Crystal, Space group, Method, Remark, Highest optical phonon frequency at Γ [cm-1]
LaCuO2, P6_3/mmc, ML-r²SCAN, without LO-TO splitting, 702